Machine-learning estimates for known or invented materials (not first-principles results):

[ML-r2SCAN+U] SrSnTa₂O₇ in I4̄m2, at 300 K: lattice thermal conductivity without isotope scattering = 2.64 W/m-K
[ML-r²SCAN] Na6MgCl8 in P-42m, temperature: 300: r2SCAN-BTE orientationally averaged lattice thermal conductivity at 300 K in the isotopically pure limit = 1.32 W/m-K
[ML-r2SCAN+U] MnFeSi₂O₆ in C2/c, at 300 K: lattice thermal conductivity without isotope scattering = 4.6 W/m-K
[ML-r2SCAN+rVV10] AgInSiSe₄ in Amm2: r2SCAN-BTE orientationally averaged lattice thermal conductivity at 300 K in the isotopically pure limit = 1.27 W/m-K
[ML-r²SCAN] ordered Sr₂Al₀.₂₅Ga₀.₇₅BiO₅ in Pc, at 300 K: lattice thermal conductivity without isotope scattering = 1.38 W/m-K
[ML-r²SCAN] SmAsSiO6 in Cm: r2SCAN-BTE orientationally averaged lattice thermal conductivity at 300 K in the isotopically pure limit = 10.5 W/m-K
[ML-r2SCAN+rVV10] ZrGeTe₃Se in Aem2: r2SCAN-BTE orientationally averaged lattice thermal conductivity at 300 K in the isotopically pure limit = 3.9 W/m-K
[ML-r2SCAN+rVV10] Ba₂Ge₂Te in I4̄2d, temperature: 300: r2SCAN-BTE orientationally averaged lattice thermal conductivity at 300 K in the isotopically pure limit = 0.69 W/m-K
[ML-r2SCAN+rVV10] NaGa₅S₈ in Cmc2₁, temperature: 300: r2SCAN-BTE orientationally averaged lattice thermal conductivity at 300 K in the isotopically pure limit = 2.76 W/m-K
[ML-r²SCAN] Eu₂SiO₃Br₂ in I4/m, at 300 K: lattice thermal conductivity without isotope scattering = 0.88 W/m-K
[ML-r2SCAN+U] nickel(II) sulfate in Cmcm, at 300 K: lattice thermal conductivity without isotope scattering = 10.6 W/m-K
[ML-r²SCAN] Ba₂Mn₂PdO₆ in Pbca, at 300 K: lattice thermal conductivity without isotope scattering = 2.09 W/m-K
[ML-r²SCAN] YGe₁₂W₃N₂₁ in P1, at 300 K: lattice thermal conductivity without isotope scattering = 15.1 W/m-K
[ML-r2SCAN+rVV10] Ta2Tl4In2Ga2Te8S5 in P-3, at 300 K: lattice thermal conductivity without isotope scattering = 0.40 W/m-K
[ML-r²SCAN] Cs₂CuSb in Cmcm: r2SCAN-BTE orientationally averaged lattice thermal conductivity at 300 K in the isotopically pure limit = 0.54 W/m-K
[ML-r²SCAN] CaAs2Se4 in P21/c, at 300 K: lattice thermal conductivity without isotope scattering = 0.94 W/m-K
[ML-r2SCAN+U] LiCuAu2Cl4 in P63/mmc, at 300 K: lattice thermal conductivity without isotope scattering = 1.06 W/m-K
[ML-r2SCAN+rVV10] Na2MgZnP2 in P21: r2SCAN-BTE orientationally averaged lattice thermal conductivity at 300 K in the isotopically pure limit = 2.25 W/m-K
[ML-r2SCAN+U] Sr₂NiPdO₅ in Cmc2₁, at 300 K: lattice thermal conductivity without isotope scattering = 4.6 W/m-K
[ML-r²SCAN] BaCa₂O₃ in Cmc2₁, temperature: 300: r2SCAN-BTE orientationally averaged lattice thermal conductivity at 300 K in the isotopically pure limit = 5.1 W/m-K
[ML-r2SCAN+rVV10] ZnIn₂PoTeSe₂ in Pmc2₁, at 300 K: lattice thermal conductivity without isotope scattering = 2.91 W/m-K
[ML-r2SCAN+U] RaLaCrFe₂O₇ in Pc, at 300 K: lattice thermal conductivity without isotope scattering = 3.5 W/m-K
[ML-r2SCAN+U] Ag2FeAlO4 in P-3m1, at 300 K: lattice thermal conductivity without isotope scattering = 27.6 W/m-K
[ML-r2SCAN+U] FeTiUS₆ in C2/m, at 300 K: lattice thermal conductivity without isotope scattering = 3.07 W/m-K
[ML-r²SCAN] sodium yttrium fluoride in I4₁/a: r2SCAN-BTE orientationally averaged lattice thermal conductivity at 300 K in the isotopically pure limit = 2.43 W/m-K
[ML-r²SCAN] AgScSe₂ in P4̄2₁m, temperature: 300: r2SCAN-BTE orientationally averaged lattice thermal conductivity at 300 K in the isotopically pure limit = 1.26 W/m-K
[ML-r²SCAN] Ra₃Al₃N₅ in C2/c: r2SCAN-BTE orientationally averaged lattice thermal conductivity at 300 K in the isotopically pure limit = 2.06 W/m-K
[ML-r²SCAN] Ti₂Ni₂GaSb in I4̄2d, at 300 K: lattice thermal conductivity without isotope scattering = 14.4 W/m-K
[ML-r²SCAN] VSn₂SbPb₁₀O₂₃ in C2, temperature: 300: r2SCAN-BTE orientationally averaged lattice thermal conductivity at 300 K in the isotopically pure limit = 1.02 W/m-K
[ML-r²SCAN] Mg13Al2O16 in R-3m: r2SCAN-BTE orientationally averaged lattice thermal conductivity at 300 K in the isotopically pure limit = 21.0 W/m-K
[ML-r2SCAN+U] Hf₂Ni₇BHO₁₃ in Cc, at 300 K: lattice thermal conductivity without isotope scattering = 5.2 W/m-K
[ML-r²SCAN] KYO2 in R-3m: r2SCAN-BTE orientationally averaged lattice thermal conductivity at 300 K in the isotopically pure limit = 9.2 W/m-K